Ti2Cu3/AlP (001) | ML-r2SCAN with HSE06 band edges (remark: this method failed a lab check) | φBn: 0.53 eV
PtBi on diamond(001) | ML-r2SCAN with HSE06 band edges (remark: this method failed a lab check) | φBn: 4.45 eV
Ca5Sb3/Si (111) | ML-r2SCAN with HSE06 band edges (remark: this method failed a lab check) | φBn: 0.47 eV
Mo/c-BN (001) | ML-r2SCAN with HSE06 band edges (remark: this method failed a lab check) | φBn: 3.43 eV